Machine-learning estimates, not calculations

| Formula | Method | Remark | Work of separation [J/m²] |
|---|---|---|---|
| orthorhombic Y₃TaO₇(100)/orthorhombic Sr₂GeSe₄(010) | ML-estimated r2SCAN+rVV10 | - | 1.3 |
| tetragonal NbP(101)/orthorhombic HfSi(001) | ML-estimated r2SCAN+rVV10 | - | 2.8 |
| cubic HoS(100)/cubic HfW₂(110) | ML-estimated r2SCAN+rVV10 | - | 2.5 |
| P42/n Hf3Ge(110) on P63mc AlN(11-20) | ML-estimated r2SCAN+rVV10 | this method failed a lab check: work of separation | 3.4 |
| cubic Co₂FeAl(111)/monoclinic YTaO₄(010) | ML-estimated r2SCAN+rVV10 | this method failed a lab check: work of separation | 1.4 |
| hexagonal Ti₂InN(0001)/cubic V₃Sb(111) | ML-estimated r2SCAN+rVV10 | - | 4.2 |
| tetragonal OsAl₂(110)/hexagonal SrAgP(101̄0) | ML-estimated r2SCAN+rVV10 | - | 1.4 |
| rhombohedral CaSnO₃(011̄2)/rhombohedral NaRhO₂(0001) | ML-estimated r2SCAN+rVV10 | - | 0.9 |
| cubic GaAs(111)B/trigonal MgBe₂N₂(0001) | ML-estimated r2SCAN+rVV10 | - | 0.6 |
| tetragonal TaRu(101)/rhombohedral Bi₂Te₃(0001) | ML-estimated r2SCAN+rVV10 | this method failed a lab check: work of separation | 1.9 |
| cubic ZrRu(100)/hexagonal Hf(101̄0) | ML-estimated r2SCAN+rVV10 | - | 5.3 |
| Pm-3n V3Ge(111) on P-3m1 Pr2O2S(0001) | ML-estimated r2SCAN+rVV10 | this method failed a lab check: work of separation | 2.4 |